Compound	Space group	Case	Functional	Remark	Result
BaHf2Ag2SnS8	P-1	La on Ba's site	an ML model of the study of a defect (r2SCAN+rVV10, against HSE06's band edges, with one trapped carrier's self-interaction removed)	further charges may be stable	defect's formation energy in mid-gap, under the growth that favours it 0.2 eV
SiC	P6₃mc, #186	Fe_Si center	an ML model of the study of a defect (r2SCAN, against HSE06's band edges)	further charges may be stable	defect's formation energy in mid-gap, under the growth that favours it 3.3 eV
Cu₂Al₂TiSe₃	C2, #5	F_Se center, at the defect's most favorable μ limit	ML-r2SCAN with HSE06 band edges	further charges may be stable	formation energy with Fermi level in mid gap 2.0 eV
SrIn2P2	P63/mmc	As on P's site, in the growth that favours it most	ML-r2SCAN+rVV10 with HSE06 band edges	further charges may be stable	formation energy with Fermi level in mid gap 0.0 eV
Sc₂Se₃	P2₁/m, #11	V_Sc center, at the defect's most favorable μ limit	ML-r2SCAN+rVV10 with HSE06 band edges	further charges may be stable	formation energy with Fermi level in mid gap 1.2 eV
LiBeGaAs₂	P4̄m2, #115	As_Ga center, at the defect's most favorable μ limit	ML-r2SCAN+rVV10 with HSE06 band edges	further charges may be stable	formation energy with Fermi level in mid gap 1.6 eV
Tb₂ZrS₅	Pnma, #62	Hᵢ center	an ML model of the study of a defect (r2SCAN+rVV10, against HSE06's band edges)	further charges may be stable	defect's formation energy in mid-gap, under the growth that favours it 1.3 eV
MgGeO₃	Cmcm, #63	Al_Ge center	an ML model of the study of a defect (r2SCAN, against HSE06's band edges)	further charges may be stable	defect's formation energy in mid-gap, under the growth that favours it 0.2 eV
Sc₂MnBi₄Sb₂S₁₂	P1̄, #2	Cl_S center, at the defect's most favorable μ limit	ML-r2SCAN+rVV10 with HSE06 band edges	further charges may be stable	formation energy with Fermi level in mid gap 0.2 eV
Mg₄O(SbO₄)₂	P2₁/c, #14	V_O center, at the defect's most favorable μ limit	ML-r2SCAN with HSE06 band edges	further charges may be stable	formation energy with Fermi level in mid gap 1.2 eV
C₁₀H₁₂N₂O₄Zn	P2/c, #13	Oᵢ center, at the defect's most favorable μ limit	ML-r2SCAN+rVV10 with HSE06 band edges	further charges may be stable	formation energy with Fermi level in mid gap 2.1 eV
orthorhombic Ca₂Ge	-	N_Ge center, at the defect's most favorable μ limit	ML-r2SCAN with HSE06 band edges	further charges may be stable	formation energy with Fermi level in mid gap 1.3 eV
SrCN2	R-3m	interstitial In, in the growth that favours it most	ML-r2SCAN with HSE06 band edges	further charges may be stable	formation energy with Fermi level in mid gap 2.9 eV
ZnInAsSe	R3m	Al on Zn's site	an ML model of the study of a defect (r2SCAN+rVV10, against HSE06's band edges, with one trapped carrier's self-interaction removed)	further charges may be stable	defect's formation energy in mid-gap, under the growth that favours it -0.1 eV
Cu₂ScGaO₄	P3̄m1, #164	N_O center, at the defect's most favorable μ limit	ML-r2SCAN with HSE06 band edges	further charges may be stable	formation energy with Fermi level in mid gap 3.1 eV
CrP₂O₇	P1̄, #2	Rh_Cr center, at the defect's most favorable μ limit	ML-r2SCAN with HSE06 band edges	further charges may be stable	formation energy with Fermi level in mid gap 1.0 eV
Y₂Mo₃O₁₂	Pba2, #32	Zr_Y center, at the defect's most favorable μ limit	ML-r2SCAN with HSE06 band edges	further charges may be stable	formation energy with Fermi level in mid gap -0.4 eV
Ag₂MgSnS₄	I4̄, #82	V_S center, at the defect's most favorable μ limit	ML-r2SCAN with HSE06 band edges	further charges may be stable	formation energy with Fermi level in mid gap 1.6 eV
Ba₂SiP₂	P2₁/c, #14	V_Ba center, at the defect's most favorable μ limit	ML-r2SCAN+rVV10 with HSE06 band edges	further charges may be stable	formation energy with Fermi level in mid gap 2.1 eV
Mg₂Zn₃SeS₄	I4̄m2, #119	Li_Mg center, at the defect's most favorable μ limit	ML-r2SCAN with HSE06 band edges	further charges may be stable	formation energy with Fermi level in mid gap 0.0 eV
HoRb5F8	I-4m2	Tb on Ho's site	an ML model of the study of a defect (r2SCAN, against HSE06's band edges)	further charges may be stable	defect's formation energy in mid-gap, under the growth that favours it -0.4 eV
Sb₃ScO₆	R3̄, #148	Pt_O center, at the defect's most favorable μ limit	ML-r2SCAN with HSE06 band edges	further charges may be stable	formation energy with Fermi level in mid gap 2.9 eV
NiGaO3	R3	Mg on Ga's site, in the growth that favours it most	ML-r2SCAN with HSE06 band edges	further charges may be stable	formation energy with Fermi level in mid gap 0.8 eV